{"compound": "amorphous Hf91Al9 oxynitride with 40% N", "method": "ML-r2SCAN with HSE06's shift", "remark": "a learned potential made the glass; this method failed a lab check", "estimated Tauc gap [eV]": 3.47}
{"compound": "Co15Ga2InZr8Hf4", "space_group": "Pm, #6", "method": "ML-DFT-r2SCAN", "plasma frequency [eV]": 1.93}
{"compound": "KBe2(BO3)F2 (potassium beryllium fluoroborate)", "space_group": "R32, #155", "method": "ML-DFT-r2SCAN", "remark": "without LO-TO splitting", "highest zone-center phonon frequency [cm-1]": 1281}
{"compound": "Ca2CuAs2O8", "space_group": "C2/m, #12", "system": "(310) slab, from the bulk band edges", "method": "ML-DFT-HSE06", "ionization energy [eV]": 8.38}
{"compound": "P-3m1 Ti2O(0001) on Cmc21 BaZnF4(110)", "method": "ML-r2SCAN+rVV10 with HSE06 band edges", "remark": "this method failed a lab check", "electron barrier [eV]": 1.54}
{"compound": "WB2(10-12) (P6_3/mmc)/MoSe2(0001) (P6_3/mmc)", "method": "ML-r2SCAN+rVV10", "remark": "this method failed a lab check", "work of separation [J/m²]": 0.75}
{"compound": "Ba3W2O9(11-20) (R-3c)/Ge(110) (Fd-3m) heterostructure, coincidence cell 3", "method": "ML-r2SCAN+rVV10 with HSE06 band edges", "valence offset (film less substrate) [eV]": -3.08}
{"compound": "MgW3O8", "space_group": "P-1", "method": "ML-DFT-r2SCAN", "shear modulus [GPa]": 94}
{"compound": "LiZnSnO4H", "space_group": "Pmn2_1, #31", "system": "O self-interstitial (O_i)", "method": "ML-r2SCAN with HSE06 band edges", "remark": "further charges may be stable", "transition level above valence band (0/-1) [eV]": 2.54}
{"compound": "Zr22U2S13", "space_group": "P63cm", "method": "ML-DFT-r2SCAN", "estimated band gap [eV]": 0.00}
{"compound": "Bi3Fe6Sr9IO22", "space_group": "P2_12_12_1, #19", "method": "ML-DFT-r2SCAN", "remark": "without LO-TO splitting", "highest zone-center phonon frequency [cm-1]": 739}
{"compound": "Ba2Fe3Ge5", "space_group": "Ibam", "method": "ML-DFT-r2SCAN", "formation energy [eV/atom]": -0.21}
{"compound": "Ni9WSc2", "space_group": "P4/mmm, #123", "method": "ML-DFT-PBEsol", "phonon-limited resistivity at 300 K [μΩ cm]": 23.4}
{"compound": "ordered CdTe0.5Se0.5", "space_group": "I-42d, #122", "system": "Li atom occupying a Cd lattice site (Li_Cd), under the most favorable growth conditions for the defect", "method": "ML-r2SCAN+rVV10 with HSE06 band edges", "remark": "further charges may be stable", "formation energy with Fermi level in mid gap [eV]": 0.43}
{"compound": "1L arsenene in contact with Ag(100)", "method": "ML-r2SCAN+rVV10", "unrelaxed work of separation [J/m²]": 0.82}
{"compound": "Ru3Hf6Al", "space_group": "P2_1/m, #11", "system": "(10-1) slab", "method": "ML-DFT (LDA)", "surface energy [J/m2]": 2.20}